Machine-learning estimates, not calculations

Crystal & Functional & Remark & Work of separation [J/m²] \\
\hline
film of Pd4S(110) (P-421c) on ZrTe(10-10) (P-6m2) & estimated r2SCAN+rVV10 & - & 1.72 \\
film of Sr3Ti2O7(001) (I4/mmm) on LaCuOSe(102) (P4/nmm) & estimated r2SCAN+rVV10 & - & 1.02 \\
film of ZrW2(110) (Fd-3m) on YbIn(110) (Pm-3m) & estimated r2SCAN+rVV10 & - & 3.26 \\
P42/nmc Nb4O5(100) on P42/mnm NiF2(110) & estimated r2SCAN+rVV10 & this method failed a lab check: work of separation & 1.46 \\
film of Nb4N5(100) (I4/m) on TaAs2(20-1) (C2/m) & estimated r2SCAN+rVV10 & - & 1.57 \\
film of TaNi3(010) (Pmmn) on PdTe2(0001) (P-3m1) & estimated r2SCAN+rVV10 & - & 2.68 \\
Fd-3m ZrW2(111) on P6422 TaSi2(0001) & estimated r2SCAN+rVV10 & - & 5.39 \\
film of Li(111) (Im-3m) on Na2Te(111) (Fm-3m) & estimated r2SCAN+rVV10 & this method failed a lab check: work of separation & 0.6 \\
film of C(111) (Fd-3m) on RuTe2(111) (Pa-3) & estimated r2SCAN+rVV10 & - & 2.15 \\
Im-3m W(110) on I41/a CaZnF4(001) & estimated r2SCAN+rVV10 & this method failed a lab check: work of separation & 1.15 \\
I4/mmm Hf3Te2(001) on R-3m PtCoO2(01-12) & estimated r2SCAN+rVV10 & - & 0.65 \\
film of NiSb2(101) (Pnnm) on LaTe(100) (Fm-3m) & estimated r2SCAN+rVV10 & - & 1.42 \\
Hf(0001) deposited on TiSi(110) & estimated r2SCAN+rVV10 & this method has passed no lab check, and failed one on pairs that react & 3.22 \\
Ti(0001) deposited on Ti-ended Ti2GaC(0001) & estimated r2SCAN+rVV10 & this method has passed no lab check, and failed one on pairs that react & 4.39 \\
P-3m1 La2O2S(0001) on R-3m Bi2Se3(0001) & estimated r2SCAN+rVV10 & - & 0.44 \\
film of CuTe(001) (Pmmn) on ScGe(001) (Cmcm) & estimated r2SCAN+rVV10 & - & 0.76 \\